formula, space group, case, functional, remark, result
Fm-3m AgCl(110)/P-3m1 SrMg2N2(0001) stack, -, -, ML-r2SCAN+rVV10 with HSE06 band edges, -, valence band offset ΔEv (positive if lower in the substrate) -1.08 eV
P2_13 PtAl(111) contact on Pnma Sb2Se3(100), -, -, ML-r2SCAN+rVV10 with HSE06 band edges, this method failed a lab check, Schottky barrier height for electrons 0.59 eV
TiCo6Zn5, Cmmm, "interstitial Ti diffusion, path: the easiest", ML-r2SCAN on a learned potential's paths, -, migration barrier 0.78 eV
Na2HgO2, I4/mmm, Li on Hg's site, ML-DFT-HSE06, further charges may be stable, ε(0/-) − Ev 1.32 eV
LaYAu4, P4/mmm, (1 1 1) surface plane, ML-DFT-r2SCAN, -, E_vac − EF 3.38 eV
Ag5In6, C2/m, -, ML-DFT-r2SCAN, -, plasma frequency 6.22 eV
CdBeTe2, I-42d, substitutional Sb impurity at the Te site (SbTe), ML-DFT-HSE06, further charges may be stable, ε(0/-) − Ev 0.63 eV
LaY2Hg6, P6_3/mmc, -, ML-DFT-r2SCAN, -, electron-phonon resistivity at 300 K 61 μΩ-cm
I4/mcm KInTe2(110) with a Pmn2_1 Ag3AsS4(110) overlayer, -, -, ML-r2SCAN+rVV10, this method failed a lab check, work of separation (WoS) 0.40 J m⁻²
C9H25NOPbSi2, P-1, "(1-10) surface, from the bulk band edges", ML-r2SCAN+U, -, ionization potential 4.92 eV
InAl15Si16O48, P31m, -, ML-DFT-r2SCAN, -, formation energy from the elements -2.97 eV per atom
non-crystalline (Ta2O5)0.476(SiO2)0.387(Y2O3)0.137, -, -, ML-DFT-r2SCAN, a learned potential made the glass, formation energy per atom -3.07 eV per atom
RuSb on H-terminated diamond(001), -, -, ML-r2SCAN with HSE06 band edges, this method failed a lab check, Schottky barrier height for electrons 4.91 eV
Al12Ga17Cu8Sn2Pd14, Amm2, -, ML-DFT-PBEsol, -, electron-phonon resistivity at 300 K 15.4 μΩ-cm
Co12Pt17, I-43m, (1 0 0) surface plane, ML-RPBE, -, RPBE adsorption energy of N 0.42 eV
Ag2InBS4, I-4, substitutional Mn impurity at the In site (MnIn), ML-r2SCAN with HSE06 band edges, further charges may be stable, ε(0/-) − Ev 0.72 eV